melt-quenched amorphous Si–Sb–Te–Se (18 at.% Si, 23 at.% Sb, 36 at.% Te and 23 at.% Se)
functional: ML-r2SCAN with HSE06's shift
remark: a learned potential made the glass; this method failed a lab check
estimated optical band gap (Tauc): 1.15 eV

melt-quenched amorphous HfTeZrAlOx (Hf:Te:Zr:Al = 35:24:21:20)
functional: ML-r2SCAN with HSE06's shift
remark: a learned potential made the glass; this method failed a lab check
estimated optical band gap (Tauc): 4.25 eV

melt-quenched amorphous boron niobium oxide (Nb/(B+Nb) = 0.08)
functional: ML-r2SCAN with HSE06's shift
remark: a learned potential made the glass; this method failed a lab check
estimated optical band gap (Tauc): 5.20 eV

melt-quenched amorphous TaZnOx (Ta:Zn = 63:37)
functional: ML-r2SCAN with HSE06's shift
remark: a learned potential made the glass; this method failed a lab check
estimated optical band gap (Tauc): 4.70 eV

melt-quenched amorphous AlHfZrOx (Al:Hf:Zr = 40:32:28)
functional: ML-r2SCAN with HSE06's shift
remark: a learned potential made the glass; this method failed a lab check
estimated optical band gap (Tauc): 5.43 eV

melt-quenched amorphous Pb-P-O-N (cation ratio Pb:P = 65:35, N/(N+O) = 0.07)
functional: ML-r2SCAN with HSE06's shift
remark: a learned potential made the glass; this method failed a lab check
estimated optical band gap (Tauc): 3.63 eV

amorphous Co67Al20Ta13 oxide
functional: ML-r2SCAN with HSE06's shift
remark: a learned potential made the glass; this method failed a lab check
estimated optical band gap (Tauc): 4.06 eV

melt-quenched amorphous Zr–Ge–As–Sb (53 at.% Zr, 25 at.% Ge, 14 at.% As and 8 at.% Sb)
functional: ML-r2SCAN with HSE06's shift
remark: a learned potential made the glass; this method failed a lab check
estimated optical band gap (Tauc): 2.48 eV

melt-quenched amorphous GaSiTiOx (Ga:Si:Ti = 51:36:13)
functional: ML-r2SCAN with HSE06's shift
remark: a learned potential made the glass; this method failed a lab check
estimated optical band gap (Tauc): 4.49 eV

amorphous Ge35Mg30Al24B11 oxide
functional: ML-r2SCAN with HSE06's shift
remark: a learned potential made the glass; this method failed a lab check
estimated optical band gap (Tauc): 4.57 eV

amorphous As20S80
functional: ML-r2SCAN with HSE06's shift
remark: a learned potential made the glass; this method failed a lab check
estimated optical band gap (Tauc): 2.26 eV

melt-quenched amorphous GePbOx (Ge:Pb = 63:37)
functional: ML-r2SCAN with HSE06's shift
remark: a learned potential made the glass; this method failed a lab check
estimated optical band gap (Tauc): 3.94 eV

melt-quenched amorphous TiYOx (Ti:Y = 62:38)
functional: ML-r2SCAN with HSE06's shift
remark: a learned potential made the glass; this method failed a lab check
estimated optical band gap (Tauc): 4.28 eV

melt-quenched amorphous Ge–Sb–Te–Se (48 at.% Ge, 5 at.% Sb, 25 at.% Te and 22 at.% Se)
functional: ML-r2SCAN with HSE06's shift
remark: a learned potential made the glass; this method failed a lab check
estimated optical band gap (Tauc): 0.48 eV

melt-quenched amorphous Sn–W–Si–Te (20 at.% Sn, 15 at.% W, 15 at.% Si and 50 at.% Te)
functional: ML-r2SCAN with HSE06's shift
remark: a learned potential made the glass; this method failed a lab check
estimated optical band gap (Tauc): 0.88 eV

melt-quenched amorphous Ge–Te–Se (23 at.% Ge, 69 at.% Te and 8 at.% Se)
functional: ML-r2SCAN with HSE06's shift
remark: a learned potential made the glass; this method failed a lab check
estimated optical band gap (Tauc): 0.65 eV

melt-quenched amorphous LaTeZrHfOx (La:Te:Zr:Hf = 52:21:20:7)
functional: ML-r2SCAN with HSE06's shift
remark: a learned potential made the glass; this method failed a lab check
estimated optical band gap (Tauc): 4.07 eV

melt-quenched amorphous ZrLaAlGaOx (Zr:La:Al:Ga = 65:15:14:6)
functional: ML-r2SCAN with HSE06's shift
remark: a learned potential made the glass; this method failed a lab check
estimated optical band gap (Tauc): 5.25 eV

amorphous Si46In23P17Ge14 oxide
functional: ML-r2SCAN with HSE06's shift
remark: a learned potential made the glass; this method failed a lab check
estimated optical band gap (Tauc): 4.69 eV

amorphous Te55Nb30Sr12Bi3 oxide
functional: ML-r2SCAN with HSE06's shift
remark: a learned potential made the glass; this method failed a lab check
estimated optical band gap (Tauc): 3.71 eV

amorphous Se33Ga67
functional: ML-r2SCAN with HSE06's shift
remark: a learned potential made the glass; this method failed a lab check
estimated optical band gap (Tauc): 0.95 eV

melt-quenched amorphous SiAlOx (Si:Al = 58:42)
functional: ML-r2SCAN with HSE06's shift
remark: a learned potential made the glass; this method failed a lab check
estimated optical band gap (Tauc): 6.40 eV

amorphous As3Te68S29
functional: ML-r2SCAN with HSE06's shift
remark: a learned potential made the glass; this method failed a lab check
estimated optical band gap (Tauc): 0.59 eV

melt-quenched amorphous Al-Ba-Si-O-N (cation ratio Al:Ba:Si = 52:36:12, N/(N+O) = 0.47)
functional: ML-r2SCAN with HSE06's shift
remark: a learned potential made the glass; this method failed a lab check
estimated optical band gap (Tauc): 3.45 eV

melt-quenched amorphous HfNbZrScOx (Hf:Nb:Zr:Sc = 68:21:6:5)
functional: ML-r2SCAN with HSE06's shift
remark: a learned potential made the glass; this method failed a lab check
estimated optical band gap (Tauc): 4.41 eV

melt-quenched amorphous LaZrScTiOx (La:Zr:Sc:Ti = 60:22:12:6)
functional: ML-r2SCAN with HSE06's shift
remark: a learned potential made the glass; this method failed a lab check
estimated optical band gap (Tauc): 4.88 eV

melt-quenched amorphous Ga–Sb–Te–Se (12 at.% Ga, 13 at.% Sb, 5 at.% Te and 70 at.% Se)
functional: ML-r2SCAN with HSE06's shift
remark: a learned potential made the glass; this method failed a lab check
estimated optical band gap (Tauc): 1.15 eV

amorphous Hf51Zn49 oxynitride with 20% N
functional: ML-r2SCAN with HSE06's shift
remark: a learned potential made the glass; this method failed a lab check
estimated optical band gap (Tauc): 3.49 eV

melt-quenched amorphous P–Te (24 at.% P and 76 at.% Te)
functional: ML-r2SCAN with HSE06's shift
remark: a learned potential made the glass; this method failed a lab check
estimated optical band gap (Tauc): 0.55 eV

melt-quenched amorphous In–As–P (5 at.% In, 86 at.% As and 9 at.% P)
functional: ML-r2SCAN with HSE06's shift
remark: a learned potential made the glass; this method failed a lab check
estimated optical band gap (Tauc): 0.86 eV

melt-quenched amorphous Sc-Hf-Al-O-N (cation ratio Sc:Hf:Al = 41:39:20, N/(N+O) = 0.28)
functional: ML-r2SCAN with HSE06's shift
remark: a learned potential made the glass; this method failed a lab check
estimated optical band gap (Tauc): 3.85 eV

melt-quenched amorphous Hf-Y-O-N (cation ratio Hf:Y = 92:8, N/(N+O) = 0.47)
functional: ML-r2SCAN with HSE06's shift
remark: a learned potential made the glass; this method failed a lab check
estimated optical band gap (Tauc): 3.26 eV